Estimated by a model fitted to DFT

NbAu2 (10-10) [P6/mmm]/CaGa4O7 (100) [C2/c] | surrogate r²SCAN+rVV10 (remark: this method failed a lab check: work of separation) | work of separation 3.36 J/m²